# Neural-network predictions for known or invented materials (not calculations)

ML-DFT (r2SCAN) predicts that TiZn3 on top of SiGe (001) has an interfacial energy σ of 0.63 J/m^2.